ML estimates for real and hypothetical materials (not calculations).

ML-r²SCAN gives KBaLiLu2S5 (#63) a static dielectric constant of 13.0.
ML-r2SCAN+rVV10 with HSE06 band edges predicts that Pnma SrHfO3(101) grown on Fddd Sc2S3(001) has an E_v(SrHfO3) - E_v(Sc2S3) of -1.97 eV.
ML-HSE06 gives Sr substituting for Ag (Sr(Ag)) in Ag2SiTe2S (#36) (remark: further charges may be stable) a donor level (+/0) above E_v of 1.16 eV.
ML-HSE06 gives HgZnTeSe (#9) an ε_∞ of 8.6.
ML-DD-RSH-CAM gives interstitial H in SrBi2SnS6 (R3) (remark: further charges may be stable) a donor level (+/0) above E_v of 1.71 eV.
ML-r2SCAN+rVV10 gives RbYMo2O8 (#60) an enthalpy of formation of -2.66 eV/atom.
ML-r2SCAN+rVV10 gives CuRuO5 (#14) an enthalpy of formation of -0.63 eV/atom.
ML-r2SCAN+rVV10 gives a stack of two AgSe2Br monolayers (remark: this method failed a lab check) a work of separation of 0.287 J/m2.
an ML model of the study of adsorption in HSE06+D4 (starting from r2SCAN's structures) predicts that the Ac2HPO2 (001) surface (#63) has a CH3 adsorption energy (HSE06+D4) of 1.19 eV.
ML-r2SCAN+rVV10 predicts that amorphous Zn81Co19 oxide (remark: a learned potential made the glass) has a Young's modulus (Y) of 88 GPa.
ML-r²SCAN gives amorphous Ca47Al32Pd13La8 (remark: a learned potential made the glass; the modulus is about 15% above a fully relaxed glass's) a Young's modulus (Y) of 33.9 GPa.
ML-r2SCAN+U predicts that the (010) surface of Ni2W2O7 (P21/c) (from the bulk band edges) has an IP of 5.40 eV.
an ML model of a dielectric-dependent hybrid+SOC gives the interface of β-Al1.25In0.25Ga0.5O3 with β-In0.5Al1.5O3, coherently strained to (−201)-oriented β-Al0.25Ga1.75O3 (remark: this method failed a lab check) an E_c(β-Al1.5In0.5O3) - E_c(β-Al1.25In0.25Ga0.5O3) of 0.21 eV.
an ML model of the study of a defect (r2SCAN, against HSE06's band edges) gives the Zn interstitial (Zn(i)) in SrHfO3 (#140) (remark: further charges may be stable) a mid-gap defect formation energy in the most favourable chemical-potential limit of 3.15 eV.
ML-r2SCAN with HSE06 band edges gives antisite Th on the Cd sublattice (Th(Cd)) in Cd2ThHf8O20 (#97) (growth conditions giving the lowest defect formation energy) (remark: further charges may be stable) a midgap formation energy of -1.29 eV.
ML-r²SCAN predicts that Mg4TaAs3O12 (#15) (T = 300 K) has a lattice thermal conductivity without isotope scattering of 4.9 W/m·K.
ML-r2SCAN+rVV10 with HSE06 band edges predicts that Na(110) on Hf-terminated SrHfO3(010) (orthorhombic perovskite type) has a Schottky barrier to the conduction band of 0.89 eV.
ML-r²SCAN predicts that the crystalline ZrC/Al2O3 interface, interfacial oxygen 7 nm⁻² (remark: a learned potential made the glass) has an unrelaxed interfacial separation energy per unit area of 1.70 J/m2.
ML-r2SCAN+rVV10 predicts that BeCl2·4H2O (#14) has a K_0 of 18.2 GPa.
ML-HSE06 predicts that the RhPS (210) surface (#198) (from the bulk band edges) has an IP of 6.12 eV.
ML-r2SCAN+rVV10 gives Rh(001) on PtSi(210) (MnP type) (remark: this method failed a lab check) a work of separation of 4.10 J/m2.
ML-r2SCAN with HSE06's shift predicts that amorphous Ta57Zr35La8 oxide (remark: a learned potential made the glass; this method failed a lab check) has an estimated Tauc gap of 4.80 eV.
ML-r²SCAN predicts that Sc2WC2 (C2/m) has an electrical resistivity at 300 K of 37.5 μΩ-cm.
ML-r²SCAN predicts that the crystalline RhN/HfO2 interface (remark: a learned potential made the glass; this method failed a lab check) has a Φ_m,eff of 4.54 eV.
ML-r²SCAN gives non-crystalline Si0.89La0.06Al0.05OxNy (N/(N+O) = 0.19) (remark: a learned potential made the glass) an E_form of -2.55 eV/atom.
ML-r²SCAN predicts that non-crystalline Ge31Se64W5 (remark: a learned potential made the glass) has a dielectric constant κ (static) of 9.2.
ML-r²SCAN gives an isolated Au solute atom in Zn (#191) a solution energy relative to the elemental solute of -0.09 eV.
ML-r2SCAN+U gives Be3Mn4Si3O12S (Pbcn) an enthalpy of formation of -2.66 eV/atom.
ML-r²SCAN predicts that Ca2Cu2Ga (#15) has an electrical resistivity at 300 K of 27.6 μΩ-cm.
ML-r²SCAN predicts that Ti5TaNb6 (#65) has an electrical resistivity at 300 K of 78 μΩ-cm.
ML-HSE06+SOC gives the interface of Ga0.8125In0.1875N with Ga0.125Al0.875N, coherently strained to (0001)-oriented GaN (remark: this method failed a lab check) an E_c(Al0.875Ga0.125N) - E_c(In0.1875Ga0.8125N) of 1.63 eV.
ML-r²SCAN gives the (010) surface of HoAgAl2 (Cmcm) a specific surface energy of 1.29 J/m2.